Rough figures, taken from calculations and perturbed at random

Formula, Symmetry, System, Theory, Remark, Result
wurtzite GaN, P63mc, Ge on Ga's site next to Sc on Ga's site, approximate HSE06 hybrid DFT, -, pair binding energy for Fermi level at the valence band maximum (energy cost of separating the pair) 0.12 eV
C (carbon), "Fd-3m, No. 227", (Mg_C–O_C) defect complex, approximate HSE06 hybrid DFT, -, (0/−) thermodynamic transition level above the valence band edge 1.76 eV
Mo (molybdenum), "Im-3m, No. 229", "migration of the Ti_Mo–V_Mo pair, bcc", approximate r2SCAN meta-GGA, -, E_mig for 3D diffusion 1.39 eV
ZrSiO₄ (zirconium orthosilicate), "I4₁/amd, No. 141", "diffusion of interstitial bromine, zircon-type, singly negative", approximate HSE06 hybrid DFT, "In r2SCAN a form with the displaced host atom further from the guest, or the host further rearranged, lies up to 1.1 eV below the lowest compact form", migration barrier along [0 0 1] 0.38 eV
c-indium sesquioxide, -, (Mg_In–Mo_In) defect complex, approximate HSE06 hybrid DFT, -, pair binding energy for neutral defects (energy cost of separating the pair) 2.26 eV
diamond cubic Si, Fd-3m, Sb on Si's site next to Sb on Si's site, approximate HSE06 hybrid DFT, -, pair binding energy for Sb_Si⁺ + Sb_Si⁺ -> (Sb_Si–Sb_Si)²⁺ (energy cost of separating the pair) -0.45 eV
Ni, Fm-3m, "B migration by the interstitial mechanism, fcc", approximate r2SCAN meta-GGA, -, E_mig for 3D diffusion 1.85 eV
monoclinic zirconium oxide, -, (Cl_O–N_O) defect complex, approximate HSE06 hybrid DFT, -, pair binding energy for Cl_O⁺ + N_O⁻ -> (Cl_O–N_O)⁰ (energy cost of separating the pair) 0.21 eV